- amorphous C59La32Zr9 oxide: ML-r2SCAN (remark: a learned potential made the glass) DC dielectric constant 13.0
- amorphous Zr52Sr37P11 oxide: ML-r2SCAN (remark: a learned potential made the glass) DC dielectric constant 15.8
- glassy (SiO₂)₀.₇₉₅(Ta₂O₅)₀.₁₆₃(Al₂O₃)₀.₀₄₂: ML-r2SCAN (remark: a learned potential made the glass) DC dielectric constant 6.14
- glassy (ZnO)₀.₇₄₃(SnO₂)₀.₂₀₉(Al₂O₃)₀.₀₄₇: ML-r2SCAN (remark: a learned potential made the glass) DC dielectric constant 13.2
- glassy Si₀.₆Ca₀.₂₄Y₀.₁₆O₁.₂₂N₀.₃₁: ML-r2SCAN (remark: a learned potential made the glass) DC dielectric constant 9.6
- glassy Nb₁₅Sb₂₂Se₆₃ (at.%): ML-r2SCAN (remark: a learned potential made the glass) DC dielectric constant 23.1
- amorphous Al54Cu28Ge18 oxide: ML-r2SCAN (remark: a learned potential made the glass) DC dielectric constant 9.6
- amorphous Mo67Sr33 oxynitride with 43% N: ML-r2SCAN (remark: a learned potential made the glass) DC dielectric constant 15.9
- amorphous N48In30Ba12Ta10 oxide: ML-r2SCAN (remark: a learned potential made the glass) DC dielectric constant 11.7
- amorphous Si41Te45As14: ML-r2SCAN (remark: a learned potential made the glass) DC dielectric constant 11.7
- glassy (SiO₂)₀.₆₂(HfO₂)₀.₃₅(MgO)₀.₀₃: ML-r2SCAN (remark: a learned potential made the glass) DC dielectric constant 7.29
- glassy Ti₀.₈₅P₀.₁₅O₁.₇₂N₀.₂₃: ML-r2SCAN (remark: a learned potential made the glass) DC dielectric constant 24.6